A fitted model's guesses (not simulated directly)

formula & symmetry & system & method & result \\
\hline
As$_7$Cr$_8$O$_{48}$PaSn$_7$Ti & C2, no. 5 & - & ML-HSE06 & reflectance in the transparent region below the gap 0.13 \\
As$_2$HgLa$_2$MnO$_2$ & P-4m2, no. 115 & at 300 K & ML-r2SCAN & phonon thermal conductivity (κ$_{ph}$) 4 W/m·K \\